# Predictions of a model fitted to DFT for real and hypothetical materials

ML-r²SCAN gives In12Ga2SnPb3Au4 [Cmmm] an intrinsic resistivity at 300 K of 36.9 μΩ-cm.
ML-r²SCAN gives Ni7Fe2S8 [R-3m, #166] an intrinsic resistivity at 300 K of 49 μΩ-cm.
ML-r²SCAN gives Y5Ru4Si14 [P21/c, #14] an intrinsic resistivity at 300 K of 117 μΩ-cm.
ML-r²SCAN predicts that Mg3Pd4 [R-3, #148] has an intrinsic resistivity at 300 K of 6.1 μΩ-cm.
ML-PBEsol+SOC gives AgAsSe2 [P4mm] an intrinsic resistivity at 300 K of 66 μΩ-cm.
ML-r²SCAN predicts that MgRhIn4 [Pmma, #51] has an intrinsic resistivity at 300 K of 19.6 μΩ-cm.
ML-PBEsol+SOC gives Y4BiSb3 [R-3m, #166] an intrinsic resistivity at 300 K of 26.0 μΩ-cm.
ML-r²SCAN predicts that TiCuSiP [P4/nmm, #129] has an intrinsic resistivity at 300 K of 18.1 μΩ-cm.
ML-GGA-PBEsol predicts that Al10Fe6BW [Pmmn] has an intrinsic resistivity at 300 K of 84 μΩ-cm.
ML-r²SCAN gives LiNi6B4 [P-6m2, #187] an intrinsic resistivity at 300 K of 20.1 μΩ-cm.
ML-r²SCAN predicts that Y15Sc12As5S20 [Immm, #71] has an intrinsic resistivity at 300 K of 35.2 μΩ-cm.
ML-PBEsol+SOC predicts that Pt3Sn4 [R-3m, #166] has an intrinsic resistivity at 300 K of 12.6 μΩ-cm.
ML-r²SCAN predicts that CaAg4Ru2 [I4/mmm, #139] has an intrinsic resistivity at 300 K of 17.2 μΩ-cm.
ML-GGA-PBEsol gives Sr2La3Al6Ge4 [Pmm2, #25] an intrinsic resistivity at 300 K of 58 μΩ-cm.
ML-PBEsol+SOC predicts that YMo2 [Fd-3m, #227] has an intrinsic resistivity at 300 K of 32.0 μΩ-cm.
ML-GGA-PBEsol gives MnPdZr [F-43m, #216] an intrinsic resistivity at 300 K of 68 μΩ-cm.
ML-r²SCAN gives MgPd4Bi [C2/m] an intrinsic resistivity at 300 K of 14.2 μΩ-cm.
ML-GGA-PBEsol predicts that ZrTaGa4 [I-4m2, #119] has an intrinsic resistivity at 300 K of 21.4 μΩ-cm.
ML-r²SCAN gives Au2Zn2Al [Cmc21] an intrinsic resistivity at 300 K of 13.4 μΩ-cm.
ML-r²SCAN gives Th6V3Tc6Ge2B9 [Pmmm, #47] an intrinsic resistivity at 300 K of 78 μΩ-cm.
ML-r²SCAN predicts that TaP [P213] has an intrinsic resistivity at 300 K of 22.1 μΩ-cm.
ML-r²SCAN predicts that Y8Cu8Si4Sn3Pb [Cmcm] has an intrinsic resistivity at 300 K of 47 μΩ-cm.
ML-GGA-PBEsol predicts that Au5GaBi [P4/mmm] has an intrinsic resistivity at 300 K of 20.3 μΩ-cm.
ML-r²SCAN predicts that Cr3GeC2 [P-1] has an intrinsic resistivity at 300 K of 77 μΩ-cm.